Estimated by a model fitted to DFT

Within estimated HSE06 hybrid DFT, a lithium–iron defect pair (Liᵢ–Feᵢ) in 2H-tungsten diselenide (remark: shallow levels aren't counted) is found to have a transition level above valence band (+3/+2) of 0.16 eV.
A nitrogen–zinc defect pair (Nᵢ–Zn(Ti)) in anatase titanium dioxide (I4₁/amd) was studied in ML-predicted HSE06 hybrid DFT, where its binding energy (positive if they attract) (Zn_Ti(-1) + N_i(+5) → Zn_Ti–N_i(+4)) equals 1.22 eV.
Within ML-HSE06 hybrid DFT, a phosphorus–niobium defect pair (P(Si)–Nb(Zr)) in zirconium silicate (I4₁/amd) is found to have a binding energy (positive if they attract) (Nb_Zr(-1) + P_Si(-1) → Nb_Zr–P_Si(-2)) of 0.29 eV.
Within surrogate HSE06 hybrid DFT, a gallium–lithium defect pair (Gaᵢ–Li(Ga)) in beta-gallium oxide is found to have a binding energy (positive if they attract) (Li_Ga(-2) + Ga_i(+3) → Li_Ga–Ga_i(+1)) of 4.16 eV.
Within ML-estimated HSE06 hybrid DFT, La on Ga's site next to interstitial C in zinc-blende GaP (F-43m) (remark: shallow levels aren't counted) is found to have a transition level above valence band (-1/-2) of 1.76 eV.
Within ML-estimated HSE06 hybrid DFT, a vacancy–nitrogen defect pair (V(Si)–N(O)) in α-quartz silica (P3₂21) (remark: shallow levels aren't counted) is found to have a transition level above valence band (-3/-5) of 7.15 eV.
Within surrogate HSE06 hybrid DFT, a beryllium–gallium defect pair (Beᵢ–Ga(Al)) in wurtzite aluminum nitride (P6₃mc) is found to have a binding energy (positive if they attract) (Ga_Al(0) + Be_i(+2) → Ga_Al–Be_i(+2)) of 0.14 eV.
Within ML-predicted HSE06 hybrid DFT, a fluorine–copper defect pair (Fᵢ–Cu(Ga)) in wurtzite gallium nitride (P6₃mc) (remark: shallow levels aren't counted) is found to have a transition level above valence band (+1/0) of 0.17 eV.
A sodium–vacancy defect pair (Naᵢ–V(Si)) in c-silicon was studied in ML-HSE06 hybrid DFT (remark: shallow levels aren't counted), where its transition level above valence band (-1/-2) equals 1 eV.
Within estimated HSE06 hybrid DFT, C on O's site next to Ta on Zn's site in wurtzite ZnO (P63mc) is found to have a binding energy (positive if they attract) (between neutral defects) of 2.27 eV.
Within surrogate HSE06 hybrid DFT, Seᵢ migration in zincblende boron arsenide (F4̄3m) (neutral charge state) is found to have a migration barrier of 1.77 eV.
Within estimated HSE06 hybrid DFT, a silicon–boron defect pair (Si(Hf)–B(Hf)) in monoclinic hafnium oxide is found to have a binding energy (positive if they attract) (Fermi level at the host's own trapped hole's level) of 0.89 eV.
La on Si's site next to O on N's site in beta-Si3N4 (P63/m) was studied in ML-predicted HSE06 hybrid DFT (remark: shallow levels aren't counted), where its transition level below conduction band (0/-2) equals 1.09 eV.
Gallium-vacancy-assisted migration of gallium-site tungsten in zincblende gallium arsenide (F4̄3m) (2- charge state) was studied in estimated r2SCAN meta-GGA, where its migration barrier equals 2.24 eV.
A beryllium–copper defect pair (Beᵢ–Cu(Al)) in alpha-alumina was studied in ML-predicted HSE06 hybrid DFT, where its binding energy (positive if they attract) (Fermi level at the valence band's top) equals -0.22 eV.
Within surrogate HSE06 hybrid DFT, a phosphorus–silver defect pair (P(Mo)–Ag(Mo)) in molybdenite (molybdenum disulfide) (P6₃/mmc) is found to have a binding energy (positive if they attract) (Fermi level at mid-gap) of 0.38 eV.